Machine-learning estimates, not calculations

Im-3m Mo(100) on P63/mmc Zn(10-10) was studied in ML-estimated r²SCAN+rVV10, where its interface separation energy equals 3.56 J/m2. Within ML-estimated r²SCAN+rVV10, the interface between Nb(110) and B-terminated AlB2(0001) (remark: this method has passed no lab check, and failed one on pairs that react) is found to have a work of interfacial separation per unit area of 5.07 J/m2. a hexagonal BeO(10-10)/orthorhombic CaBr2(100) junction was studied in ML-estimated r²SCAN+rVV10, where its interface separation energy equals 0.58 J/m2. Fm-3m CoSi2(110) on Pm-3m TmTl(111) was studied in ML-estimated r²SCAN+rVV10, where its interface separation energy equals 2.6 J/m2. Within ML-estimated r²SCAN+rVV10, a tetragonal Mo3B2(110)/cubic Cs2GeF6(110) junction (remark: this method failed a lab check: work of separation) is found to have an interface separation energy of 0.75 J/m2. a bcc Cs(110)/tetragonal CuMnAs(001) junction was studied in ML-estimated r²SCAN+rVV10, where its interface separation energy equals 0.94 J/m2. Within ML-estimated r²SCAN+rVV10, a pyrite-type PdAs2(110)/cubic LuPd(110) junction is found to have an interface separation energy of 2.66 J/m2. P-3m1 PdTe2(0001) on P2/c GdTaO4(010) was studied in ML-estimated r²SCAN+rVV10 (remark: this method failed a lab check: work of separation), where its interface separation energy equals 0.34 J/m2. a CsCl-type HoHg(100)/orthorhombic W2C(101) junction was studied in ML-estimated r²SCAN+rVV10, where its interface separation energy equals 3.95 J/m2. Within ML-estimated r²SCAN+rVV10, Pm-3m PrB6(111) on Pm-3m BaZrO3(100) (remark: this method failed a lab check: work of separation) is found to have an interface separation energy of 1.1 J/m2. Within ML-estimated r²SCAN+rVV10, a monoclinic Co2Al9(101)/hexagonal K3Sb(0001) junction (remark: this method failed a lab check: work of separation) is found to have an interface separation energy of 1.07 J/m2. a tetragonal TiGa3(112)/orthorhombic V6Si5(010) junction was studied in ML-estimated r²SCAN+rVV10, where its interface separation energy equals 3.25 J/m2. a TiSi2(001) (Fddd)/C15 HfMo2(111) junction was studied in ML-estimated r²SCAN+rVV10, where its interface separation energy equals 4.67 J/m2. P63/mmc Zr(10-10) on P-3m1 CaCd2P2(10-11) was studied in ML-estimated r²SCAN+rVV10 (remark: this method failed a lab check: work of separation), where its interface separation energy equals 2.18 J/m2. Within ML-estimated r²SCAN+rVV10, a cubic KMgF3(110)/cubic Li2Te(111) junction is found to have an interface separation energy of 0.56 J/m2. Within ML-estimated r²SCAN+rVV10, a zinc-blende BeTe(110)/tetragonal ZnSnP2(110) junction is found to have an interface separation energy of 1.52 J/m2. a L21 Co2FeAl(111)/orthorhombic LaInO3(001) junction was studied in ML-estimated r²SCAN+rVV10 (remark: this method failed a lab check: work of separation), where its interface separation energy equals 2.21 J/m2. a cubic NaF(100)/tetragonal RbN3(101) junction was studied in ML-estimated r²SCAN+rVV10, where its interface separation energy equals 0.21 J/m2. a δ-ZnCl2(110)/orthorhombic Mg2SiO4(100) junction was studied in ML-estimated r²SCAN+rVV10, where its interface separation energy equals 0.82 J/m2. a tetragonal WSi2(110)/tetragonal LaCuOSe(100) junction was studied in ML-estimated r²SCAN+rVV10 (remark: this method failed a lab check: work of separation), where its interface separation energy equals 1.41 J/m2. Within ML-estimated r²SCAN+rVV10, a tetragonal CrO2(100)/fcc Pb(111) junction is found to have an interface separation energy of 1.06 J/m2. Within ML-estimated r²SCAN+rVV10, P3121 IrGe4(10-10) on I4/mmm TaNi2(001) is found to have an interface separation energy of 3.34 J/m2. Within ML-estimated r²SCAN+rVV10, a hexagonal Nb2GaC(0001)/B2 ErMg(110) junction is found to have an interface separation energy of 3.32 J/m2. Within ML-estimated r²SCAN+rVV10, the interface between CuAu(101) and β-silicon nitride-type Si3N4(10−10) (remark: this method failed its lab check) is found to have a work of interfacial separation per unit area of 1.49 J/m2. Within ML-estimated r²SCAN+rVV10, a tetragonal Ta2B(001)/cubic SrZrO3(100) junction (remark: this method failed a lab check: work of separation) is found to have an interface separation energy of 2.73 J/m2. Within ML-estimated r²SCAN+rVV10, an orthorhombic AlInN2(010) [wurtzite (10-10)]/cubic BP(111)B junction is found to have an interface separation energy of 2.93 J/m2. a cubic Ge(110)/fluorite CaF2(110) junction was studied in ML-estimated r²SCAN+rVV10, where its interface separation energy equals 0.57 J/m2. Within ML-estimated r²SCAN+rVV10, a fcc Pt(111)/orthorhombic IrGe(001) junction is found to have an interface separation energy of 3.32 J/m2. an orthorhombic Cu3Sn(001)/zinc-blende BeTe(100) junction was studied in ML-estimated r²SCAN+rVV10 (remark: this method failed a lab check: work of separation), where its interface separation energy equals 0.93 J/m2. Within ML-estimated r²SCAN+rVV10, a hexagonal Ti2GaC(0001)/cubic YB12(111) junction is found to have an interface separation energy of 8.46 J/m2. Within ML-estimated r²SCAN+rVV10, I4/mcm Ta2Ni(211) on Fd-3m Si(111) (remark: this method failed a lab check: work of separation) is found to have an interface separation energy of 4.44 J/m2. Within ML-estimated r²SCAN+rVV10, an orthorhombic ScSi(001)/cubic La(100) junction is found to have an interface separation energy of 2.12 J/m2.